A fitted model's guesses for known or invented materials (not calculations)

| formula | functional | remark | barrier height Φ$_{Bn}$ [eV] |
|---|---|---|---|
| ML GaS supported on NiSi$_{2}$(110) | ML-r2SCAN+rVV10 with HSE06 band edges | this method failed a lab check | 1.08 |
| monolayer ZrS3 on Mo(111) | ML-r2SCAN+rVV10 with HSE06 band edges | this method failed a lab check | 0.03 |
| ML Sb$_{2}$Te$_{3}$ supported on NiAl(110) | ML-r2SCAN+rVV10 with HSE06 band edges | this method failed a lab check | -0.26 |
| ML MoS$_{2}$ supported on PdTe$_{2}$ | ML-r2SCAN+rVV10 with HSE06 band edges | this method failed a lab check | 0.65 |
| ML GeS supported on ZrC(100) | ML-r2SCAN+rVV10 with HSE06 band edges | this method failed a lab check | 1.21 |
| ML h-BN supported on In(101) | ML-r2SCAN+rVV10 with HSE06 band edges | this method failed a lab check | 2.52 |
| monolayer BiOI on As(0001) | ML-r2SCAN+rVV10 with HSE06 band edges | this method failed a lab check | -0.18 |
| ML ZrS$_{3}$ supported on TiS$_{2}$ | ML-r2SCAN+rVV10 with HSE06 band edges | this method failed a lab check | 1.20 |
| ML antimonene supported on Re(0001) | ML-r2SCAN+rVV10 with HSE06 band edges | this method failed a lab check | 0.76 |
| ML SnO supported on Pd(100) | ML-r2SCAN+rVV10 with HSE06 band edges | this method failed a lab check | 2.08 |
| ML WSi$_{2}$N$_{4}$ supported on NbSe$_{2}$ | ML-r2SCAN+rVV10 with HSE06 band edges | this method failed a lab check | 2.36 |
| ML InSe supported on Zn(0001) | ML-r2SCAN+rVV10 with HSE06 band edges | this method failed a lab check | 0.21 |
| ML WSe$_{2}$ supported on Sb(01-12) | ML-r2SCAN+rVV10 with HSE06 band edges | this method failed a lab check | 0.75 |
| ML GaSe supported on RuAl(110) | ML-r2SCAN+rVV10 with HSE06 band edges | this method failed a lab check | 1.00 |
| ML PtS$_{2}$ supported on HfN(100) | ML-r2SCAN+rVV10 with HSE06 band edges | this method failed a lab check | 1.04 |
| ML h-BN supported on Pt(111) | ML-r2SCAN+rVV10 with HSE06 band edges | this method failed a lab check | 3.94 |